Machine-learned estimates follow: all values approximate what the named method would give, and none is a calculation or measurement. Some random noise has been added.

Turning to a defect pair in germanium with one Y atom in place of a host Ge atom next to an extra Pd atom between lattice sites (remark: all defects neutral), the ML-HSE06 pairwise binding energy amounts to 2.4 eV.
In the ML-HSE06 description of interstitial Au added to the dopant-decorated vacancy Ga2V in silicon, the trap binding energy (last interstitial only, all species neutral, positive if trapped) is 5.0 eV.
Going by ML-HSE06, the defect binding energy (pair and separate parts all uncharged, positive means bound) for germanium with Re on a host lattice site sitting right next to Bi occupying one Ge site should be 1.1 eV.
The defect-pair binding energy that ML-HSE06 assigns to the nearest-neighbour pair of an interstitial W atom and substitutional Ba on the Ge site in SiGe (remark: all defects neutral) is 2.3 eV.
Our ML-HSE06 estimate of the defect-pair binding energy (all species neutral, positive for attraction) for the first-neighbour pair formed by the Ni_i defect and a single Mg atom replacing Si in SiGe (F-43m) is 1.6 eV.
What does ML-HSE06 give for the binding energy (energy released when two neutral defects form a neutral pair) of the Fe_Si substitutional defect with the Fe_Si substitutional defect as its nearest neighbour in Si (Fd-3m)? 1.1 eV.
ML-HSE06 puts the binding energy for the 1NN complex of a single Cu interstitial with Fe substituting for Si in silicon (remark: all defects neutral) at about 1.9 eV.
This section concerns interstitial O and Ag at an interstitial site on neighbouring sites in SiGe (F-43m), whose pair dissociation energy (energy needed to split the neutral pair into isolated neutral defects) in ML-HSE06 is about 0.7 eV.
Based on ML-HSE06, the capture energy (drop in energy on adding one neutral interstitial to the neutral cluster) for C at an interstitial site attached to the In4V cluster in germanium is estimated at 3.2 eV.
With exchange and correlation described by ML-HSE06, the interstitial detachment energy (cost of moving the added interstitial far from the cluster, all species neutral) for the complex formed when an interstitial Cl atom joins a vacancy with three Mg on neighbouring lattice sites in Ge (Fd-3m) is about 4.54 eV.
For the complex binding energy (sum of the two neutral formation energies minus that of the neutral pair) of the 1NN complex of Cd substituting for Si with one C atom in an interstitial position in SiGe, ordered as zinc blende (the real alloy is random), ML-HSE06 yields about 1.2 eV.
If ML-HSE06 is used for the defect in Ge (Fd-3m) made by adding interstitial Li to the BeV cluster, the resulting interstitial detachment energy (cost of moving the added interstitial far from the cluster, all species neutral) is 2.0 eV.
Note on the defect in silicon made by adding S at an interstitial site to the vacancy-dopant cluster C3V: interstitial trapping energy (energy before capture minus energy after, neutral charge states throughout) with ML-HSE06 is 3.92 eV.
This section concerns the first-neighbour pair formed by one Cd atom in place of a host Ge atom and an interstitial Li atom in SiGe, whose neutral binding energy (referenced to the two isolated neutral defects, positive if pairing is favoured) in ML-HSE06 is 1.24 eV.
In the ML-HSE06 description of Au at an interstitial site held at the vacancy-dopant cluster GaV in silicon, the incremental binding energy (separate cluster and interstitial minus the combined complex, all neutral) is 5.6 eV.
If you need the pair binding energy (neutral charge states, negative if unbound) for the Mn-on-Si substitution immediately neighbouring the H interstitial in silicon, ML-HSE06 gives 2.6 eV.
The entry for an interstitial N atom in the first coordination shell of one Zn atom in place of a host Si atom in SiGe (F-43m) records the ML-HSE06 binding energy (neutral pair relative to its separate neutral parts, positive if bound) as 1.0 eV.
